Compound & Symmetry & System & Method & Remark & Result \\
\hline
LaY$_{2}$Zr$_{6}$Co$_{6}$N$_{12}$(0 0 1) surface & I4/mmm, tetragonal & - & ML-DFT (r2SCAN) & - & WF 1.90 eV \\
SrSnSi$_{3}$O$_{9}$ & P$\bar{6}$c2, hexagonal & Si vacancy & ML-r2SCAN with HSE06 band edges & further charges may be stable & (0/-) charge transition level above the VBM 2.60 eV \\
film of YIr$_{2}$ on 6H-SiC (000$\bar{1}$) & - & - & ML-DFT (r2SCAN) & - & interface energy per unit area 1.23 J m⁻² \\
arsenic-antimony-tellurium glass (6 at.% As, 5 at.% Sb and 89 at.% Te) & - & - & ML-r2SCAN+rVV10 & a learned potential made the glass & E$_{form}$ 0.12 eV/atom \\
Ba$_{2}$Cu$_{2}$TeSF$_{2}$ & P4mm, tetragonal & - & ML-DFT (r2SCAN) & - & formation energy -2.22 eV/atom \\
MnNi2Rh3 & Cmmm & (010) surface & ML-DFT (r2SCAN) & - & γ$_{surf}$ 2.28 J m⁻² \\
LiIn$_{3}$Sb$_{2}$Te$_{2}$ & Ima2, orthorhombic & - & ML-hybrid DFT (HSE06) & - & predicted bandgap 1.03 eV \\
LuCr$_{2}$O$_{4}$ (lutetium chromium oxide) & Cc, monoclinic & - & ML-hybrid DFT (HSE06) & - & optical permittivity ε$_{opt}$ 4.94 \\
LaZrO$_{2}$N & P$\bar{1}$, triclinic & - & ML-DD-RSH-CAM with spin-orbit coupling & - & predicted bandgap 3.78 eV \\
Hf$_{32.1}$Ti$_{4.6}$Ta$_{1.5}$O$_{30.9}$N$_{30.9}$ glass & - & - & ML-r2SCAN with HSE06's shift & a learned potential made the glass; this method failed a lab check & predicted E$_{Tauc}$ 3.06 eV \\
monolayer BiOCl on Ca2N & - & - & ML-r2SCAN+rVV10 with HSE06 band edges & this method failed a lab check & n-type barrier height -0.35 eV \\
Ca-Ag-Al compound Ca$_{2}$Ag$_{15}$Al$_{2}$ & R$\bar{3}$m, rhombohedral & - & ML-DFT (r2SCAN) & - & formation energy -0.09 eV/atom \\
KNaCdSnS$_{4}$ & Pca2$_{1}$, orthorhombic & - & ML-hybrid DFT (HSE06) & - & predicted bandgap 3.04 eV \\
CaRu on amorphous ZrO2 & - & - & ML-DFT (r2SCAN) & a learned potential made the glass & work per unit area to separate the interface without relaxation 2.83 J m⁻² \\
ordered GeS$_{0.5}$Se$_{0.5}$ & R$\bar{3}$m, rhombohedral & - & ML-DFT (r2SCAN) & - & electronic contribution to the dielectric constant from r2SCAN 24.4 \\
YIrCo & P-6m2 & - & ML-DFT (r2SCAN) & - & shear modulus 45.0 GPa \\
Nb-Pt compound NbPt$_{2}$ & Immm, orthorhombic & - & ML-DFT (r2SCAN) & - & formation energy -0.75 eV/atom \\
Co$_{2}$NiGaGe$_{2}$ (cobalt nickel gallium germanide) & Cmmm, orthorhombic & - & ML-DFT (r2SCAN) & - & bulk elastic modulus 163 GPa \\
disodium tin trioxide & Cmcm, orthorhombic & - & ML-DFT (r2SCAN) & - & bulk elastic modulus 69 GPa \\
Al2SiS & I-42d & (110) surface & ML-r2SCAN+rVV10 & - & IP 5.35 eV \\
SrIn(LaO$_{3}$)$_{2}$ & R$\bar{3}$, rhombohedral & - & ML-DFT (r2SCAN) & - & shear modulus 36.4 GPa \\
K2NaGaAs2 & Ibam & - & ML-r2SCAN and r2SCAN+rVV10 & - & optical permittivity ε$_{opt}$ 6.55 \\
NaGaTe2 & P-4m2 & - & ML-hybrid DFT (HSE06) & - & predicted bandgap 0.74 eV \\
Pd(001) on MgTiO3(10−14) (ilmenite structure) & - & - & ML-r2SCAN+rVV10 with HSE06 band edges & - & n-type barrier height 1.69 eV \\
amorphous Ag13Sb5Te82 & - & - & ML-r2SCAN+rVV10 & a learned potential made the glass & density (d) 6.29 g/cc \\
CaInS$_{2}$Cl & P3m1, trigonal & Ca-site La & an ML model of the study of a defect (r2SCAN+rVV10, against HSE06's band edges, with one trapped carrier's self-interaction removed) & further charges may be stable & energy of formation of the defect with the Fermi energy at the gap centre, in the growth limit that favours it -0.28 eV \\
arsenic-selenium-sulfur glass (53 at.% As, 22 at.% Se and 25 at.% S) & - & - & ML-DFT (r2SCAN) & a learned potential made the glass & total dielectric constant (electronic + ionic) 10.7 \\
Mg2Er on GaN(0001) & - & - & ML-r2SCAN with HSE06 band edges & this method failed a lab check; 4f levels left out & n-type barrier height 0.63 eV \\
ZrH$_{4}$C$_{3}$N$_{4}$O$_{4}$(1 1 2) surface & P$\bar{1}$, triclinic & - & ML-r2SCAN+rVV10 & - & γ$_{surf}$ 0.36 J m⁻² \\
Ni$_{3}$AsPt$_{14}$Rh & Pmma, orthorhombic & - & ML-DFT (r2SCAN) & - & plasma frequency 3.68 eV \\
BaMn(AsO4)2 & C2/m & - & ML-r2SCAN+U & - & formation energy -1.95 eV/atom \\
Sc-Au-Ga compound Sc$_{2}$AuGa$_{2}$ & P4/mbm, tetragonal & - & ML-DFT (r2SCAN) & - & formation energy -0.73 eV/atom \\